Estimates, from a fitted model

For each compound: ML-estimated shear modulus [GPa]; ML-estimated melting temperature [K]; ML-estimated hardness [GPa]; ML-estimated volume per atom [Å³]; ML-estimated Debye temperature [K]
Zr0.98Yb0.02C0.94 160, 3700, 25.9, 13.30, 693
Mn0.7965Co0.0885B2 160, 2000, 19.1, 7.81, 859
Er4O21V6 48, 1800, 6.0, 13.12, 414
MnTiGe4 80, 1200, 6.4, 15.34, 428
Cr2VTaO8 80, 2000, 11.8, 11.36, 531
Pd2AlY 38, 1600, 3.98, 18.13, 254
Nb2PdC 75, 2000, 7.3, 13.98, 351
Mg0.99Mn0.01O2H2 37, 1000, 3.78, 8.19, 576
Co4Ga13 67, 1000, 5.8, 15.80, 373
KTi2Se 25, 1500, 2.43, 22.9, 268
Nb0.3Ta0.7P0.95 120, 2500, 8.7, 15.75, 486
NiCoLa 24, 1100, 4.19, 17.56, 198
DyPt0.8Co1.2 52, 1700, 6.2, 17.04, 248
Y2TiO5 68, 2400, 8.5, 13.71, 521
Si2B2O 100, 1700, 20.1, 11.84, 843
ScDyP2 66, 2500, 7.4, 20.5, 415
Pd2MnO4 51, 1500, 8.1, 11.15, 371
Ga4Pt3 (C2/m, No. 12) 46, 1200, 6.1, 15.99, 250
Cu2Zn3O5 (Immm, No. 71) 45, 1500, 5.6, 10.93, 392
Ag3GeF5 11, 760, 1.86, 14.48, 183
F6Se 4.3, 150, 0.95, 14.77, 152
TiBa2SiO6 62, 1900, 8.3, 14.25, 432
NdReCr2O8 80, 1700, 10.9, 11.34, 480
Ce6Li23B (Fm-3m, No. 225) 6.7, 560, 0.53, 24.7, 215